Values estimated by a neural network

We ran ML-DFT-HSE06 on NaLi2VSi4O12 (C2/c) and found that its estimated least direct gap with spin-orbit coupling is 4.06 eV.
We ran ML-GW (G0W0 from r2SCAN) on rhombohedral ScF3 (R-3c) and found that its estimated least direct gap with spin-orbit coupling is 9.07 eV.
When In2HfSeS8 (Cmmm) is calculated with ML-DFT-r2SCAN, the estimated least direct gap with spin-orbit coupling is 0.89 eV.
When LiNbO3 (Pnma) is calculated with ML-DFT-HSE06, the estimated least direct gap with spin-orbit coupling is 3.91 eV.